Neural-network predictions for real and hypothetical materials:

Au$_{2}$InAlO$_{4}$ in P$\bar{3}$m1, No. 164, carriers: electrons; ML-HSE06 with spin-orbit coupling where it matters, over all directions; mean electron mass 0.45 electron masses
SnSb$_{4}$O$_{7}$ in P2$_{1}$/m, No. 11; ML-r2SCAN+rVV10; mean electron mass 0.91 electron masses
sodium pentafluoroantimonate(III) (Na$_{2}$SbF$_{5}$) in Cmcm, No. 63; ML-r2SCAN; mean electron mass 1.25 electron masses
Sr$_{3}$Ce$_{2}$GdTe$_{6}$Au$_{3}$S$_{3}$ in Cmcm, No. 63; ML-r2SCAN; mean electron mass 1.48 electron masses
K$_{2}$LiSb$_{3}$O$_{9}$ in Pn$\bar{3}$, No. 201; ML-r2SCAN; mean electron mass 0.40 electron masses
Ac$_{4}$O$_{5}$Br$_{2}$ in P2$_{1}$, No. 4; ML-r2SCAN; mean electron mass 0.44 electron masses
CaMg$_{2}$Hf$_{2}$O$_{7}$ in I4/mmm, No. 139; ML-r2SCAN; mean electron mass 0.62 electron masses
Li$_{3}$ICl$_{2}$ in Fdd2, No. 43; ML-r2SCAN; mean electron mass 0.43 electron masses
Sr2ZnO2Br2 in I4/mmm; ML-r2SCAN; mean electron mass 0.38 electron masses
Ba2Al2Te5 in Cm; ML-HSE06 with spin–orbit coupling; mean electron mass 0.53 electron masses
InAlSnO5 in P21/c; ML-r2SCAN+rVV10; mean electron mass 0.31 electron masses
Rb$_{4}$SiTe$_{4}$ in P4$_{2}$/nmc, No. 137; ML-r2SCAN+rVV10; mean electron mass 0.83 electron masses
MgBeAl$_{2}$O$_{4}$F$_{2}$ in Pnma, No. 62; ML-r2SCAN; mean electron mass 0.47 electron masses
KBaLaTi$_{2}$ReO$_{9}$ in P3m1, No. 156; ML-r2SCAN+U; mean electron mass 1.18 electron masses
HfZr2Pd4Sb4 in I-42m; ML-r2SCAN; mean electron mass 0.73 electron masses
Ag2ZrSe2Te in C2/m; ML-r2SCAN; mean electron mass 1.11 electron masses
K$_{2}$LaYTe$_{4}$ in Cc, No. 9; ML-r2SCAN+rVV10; mean electron mass 0.65 electron masses
K$_{2}$SrCdP$_{2}$ in Pmc2$_{1}$, No. 26; ML-r2SCAN+rVV10; mean electron mass 0.174 electron masses
CaPO$_{3}$ in Pnma, No. 62; ML-r2SCAN+U; mean electron mass 1.50 electron masses
C$_{13}$H$_{16}$O$_{5}$ in P$\bar{1}$, No. 2; ML-r2SCAN+rVV10; mean electron mass 8.2 electron masses
Tl4MgCl6 in Im-3m; ML-r2SCAN+rVV10; mean electron mass 0.53 electron masses
CoCr$_{3}$(VO$_{4}$)$_{4}$ in Pm, No. 6; ML-r2SCAN+U; mean electron mass 8.2 electron masses
Cs$_{2}$AuUSe$_{4}$ in P2/m, No. 10; ML-r2SCAN+rVV10; mean electron mass 5.3 electron masses
Li$_{5}$PS$_{4}$Br$_{2}$ in Amm2, No. 38; ML-r2SCAN; mean electron mass 1.00 electron masses
Ba$_{2}$YPaAs$_{4}$ in P$\bar{4}$2$_{1}$c, No. 114; ML-r2SCAN+rVV10; mean electron mass 0.71 electron masses
HfNbO4F in C2/m; ML-r2SCAN; mean electron mass 1.37 electron masses
Ba$_{3}$Sn$_{4}$P$_{6}$ in P2$_{1}$/m, No. 11; ML-r2SCAN+rVV10; mean electron mass 0.46 electron masses
C2H9Ag2N2S3Bi in Pc; ML-r2SCAN+rVV10; mean electron mass 0.80 electron masses
Sr$_{3}$Th$_{2}$ZrAlN$_{7}$ in R32, No. 155; ML-r2SCAN; mean electron mass 0.60 electron masses
Be$_{4}$Co$_{2}$O$_{7}$ in C2, No. 5; ML-r2SCAN+U; mean electron mass 3.1 electron masses
Ag$_{2}$HgSnS$_{4}$ in I$\bar{4}$2m, No. 121; ML-r2SCAN+rVV10; mean electron mass 0.098 electron masses
C$_{6}$H$_{4}$Ru$_{2}$F$_{6}$As$_{2}$Se in P2$_{1}$, No. 4; ML-r2SCAN+rVV10; mean electron mass 4.9 electron masses